Surrogate-model predictions

When a CuAl(11-2)/germanium monosulfide (100) junction is calculated with estimated r2SCAN+rVV10 (remark: this method failed a lab check: work of separation), the interface separation energy is 0.97 J/m^2.
We ran estimated r2SCAN+rVV10 on F-43m CuI(110) on P-62m SrAs(10-10) and found that its interface separation energy is 0.82 J/m^2.
When tantalum carbide (110) (rock salt structure) covered by titanium aluminide (101) is calculated with estimated r2SCAN+rVV10 (remark: this method has passed no lab check, and failed one on pairs that react), the work of interfacial separation per unit area is 4.37 J/m^2.
We ran estimated r2SCAN+rVV10 on a calcium peroxide (001)/thorium dioxide (111) junction and found that its interface separation energy is 0.77 J/m^2.
When a thorium monophosphide (100)/nickel monoaluminide (110) junction is calculated with estimated r2SCAN+rVV10, the interface separation energy is 2 J/m^2.
We ran estimated r2SCAN+rVV10 on an yttrium antimonide (100)/V3S(110) junction and found that its interface separation energy is 1.78 J/m^2.
We ran estimated r2SCAN+rVV10 on a Hf3Te2(001)/cubic zinc sulfide (100) junction (remark: this method failed a lab check: work of separation) and found that its interface separation energy is 0.45 J/m^2.
When an YCu5(10-10)/RbSmSe2(10-11) junction is calculated with estimated r2SCAN+rVV10 (remark: this method failed a lab check: work of separation), the interface separation energy is 1.05 J/m^2.
When an aluminum nitride (10-10)/yttrium orthoaluminate (110) junction is calculated with estimated r2SCAN+rVV10, the interface separation energy is 2.6 J/m^2.
We ran estimated r2SCAN+rVV10 on a ThIr5(10-10)/scandium fluoride (110) junction (remark: this method failed a lab check: work of separation) and found that its interface separation energy is 0.98 J/m^2.
We ran estimated r2SCAN+rVV10 on a nickel germanide (001)/lithium antimonide (100) junction (remark: this method failed a lab check: work of separation) and found that its interface separation energy is 1.35 J/m^2.
We ran estimated r2SCAN+rVV10 on a cobalt monosilicide (100)/Nb4N5(001) junction and found that its interface separation energy is 2.8 J/m^2.
We ran estimated r2SCAN+rVV10 on a LuPd(110)/PtCoO2(0001) junction and found that its interface separation energy is 5.34 J/m^2.
We ran estimated r2SCAN+rVV10 on tin dioxide (100) (rutile structure) covered by tantalum(110) (remark: this method failed a lab check: a work of adhesion's change between two substrates) and found that its work of interfacial separation per unit area is 4.62 J/m^2.
When Cu3Au(111) on SiO2(110) (rutile structure) is calculated with estimated r2SCAN+rVV10 (remark: this method failed a lab check: a work of adhesion's change between two substrates), the work of interfacial separation per unit area is 0.73 J/m^2.
When a silicon ditelluride (0001)/antimony telluride (0001) junction is calculated with estimated r2SCAN+rVV10 (remark: this method failed a lab check: work of separation), the interface separation energy is 0.25 J/m^2.